Surrogate-model predictions

## 4H-SiC (P63mc), I on Si's site next to Se on C's site
ML-estimated hybrid DFT (HSE06) results
remark: shallow levels aren't counted
charge-state transition level (+5/+4) referenced to the VBM: 0.15 eV

## β-Si3N4 (P63/m), Ta on Si's site next to a vacancy of Si
ML-predicted hybrid DFT (HSE06) results
remark: shallow levels aren't counted
charge-state transition level (+1/0) referenced to the VBM: 0.26 eV